At the ML-r2SCAN level, the (100) surface of Co2AuGa in P4/nmm shows a surface energy γ of 1.37 J/m2.
According to ML-r2SCAN, Sr15Ge2Pb3O20 in Cmmm has an electronic part of the relative permittivity at the r²SCAN level of 4.29.
According to ML-r2SCAN, Ta2W3Mo4(0001) in P-3m1 has a workfunction of 3.94 eV.
At the ML-r²SCAN+rVV10 level, Ta-doped Y2O3 glass (5 cation % Ta) (remark: a learned potential made the glass) shows a modulus of elasticity in tension of 113 GPa.
According to ML-r2SCAN, a PdCoO2 contact to Si(111), with interfacial Zn has a specific interfacial energy of -4.28 J/m2.
According to ML-r²SCAN+rVV10 with HSE06 band edges, Cl_O in laurionite-type barium hydroxide iodide (remark: further charges may be stable) has an ε(−/0) − Ev of 3.11 eV.
According to ML-PBEsol, Sn4As3 in R-3m has an estimated electronic band gap of 0.00 eV.
At the ML-r2SCAN level, Ruddlesden–Popper NaNdTiO4 in P4/nmm (remark: without LO-TO splitting) shows a highest Γ-point phonon frequency of 877 cm⁻¹.